Estimated by a model fitted to DFT

We ran surrogate HSE06 on substitutional B on the Ga sublattice paired with substitutional Ta on the Ga sublattice in α-GaN (remark: shallow levels aren't counted) and found that its transition level for +1/0 relative to the VBM is 2.91 eV.
When a nearest-neighbor pair of an Y atom occupying a Hf site and substitutional B on the Hf sublattice in ferroelectric orthorhombic HfO2 is calculated with ML-HSE06, the energy released by the reaction B_Hf(+2) + Y_Hf(0) → B_Hf–Y_Hf(+2) is 1.18 eV.
When Fe migration by the vacancy mechanism in SiC (P63mc) (4H, on C's site, paired with a vacancy of C, charge +2) is calculated with ML-estimated r2SCAN, the rate-limiting migration barrier is 5.55 eV.
We ran surrogate HSE06 on substitutional iron on the aluminum sublattice paired with a Mg_Al substitution in α-Al2O3 and found that its binding energy (attraction positive) for Fe_Al(0) + Mg_Al(-1) → Fe_Al–Mg_Al(-1) is 0.11 eV.